compound; space group; theory; remark; result
AuSn(0001) deposited on SrAgSb(0001) [P63/mmc]; -; ML-r²SCAN+rVV10 with HSE06 band edges; this method failed a lab check; Ec − EF at the interface 0.7 eV
Si0.8125Ge0.0625Sn0.125/Si0.71875Ge0.15625Sn0.125 heterostructure grown on Si0.25Ge0.75(001); -; ML-HSE06 + SOC; this method failed a lab check; barrier height for holes going from the first layer to the second layer -0.1 eV
Zn0.8125Cd0.1875S0.75Se0.25/AlP heterostructure grown on AlAs0.75Sb0.25(001); -; ML-HSE06 + SOC; this method failed a lab check; barrier height for holes going from the first layer to the second layer -0.4 eV
MgCdSn2P4; I-4; ML-r2SCAN meta-GGA; -; r2SCAN-BTE orientationally averaged lattice thermal conductivity at 300 K in the isotopically pure limit 16 W m⁻¹ K⁻¹